Machine-learning estimates, not calculations

{"compound": "zinc-blende AlAs", "system": "B_Al-Zr_Al pair", "method": "estimated HSE06", "association energy for B_Al(0) + Zr_Al(-1) → B_Al–Zr_Al(-1) [eV]": 0.21}